* KZn12SbAu in #127, (201) slab: ML-r²SCAN surface energy 0.66 J/m²
* Ac-Mg compound AcMg6 in #123, (210) slab: ML-r²SCAN surface energy 0.83 J/m²
* sodium zinc lutetium fluoride (NaZnLuF6) in #150, (10-10) slab: ML-r²SCAN surface energy 0.65 J/m²
* Ba-Pd-Bi compound Ba3Pd2Bi7 in #65, (021) slab: ML-r2SCAN+rVV10 surface energy 0.57 J/m²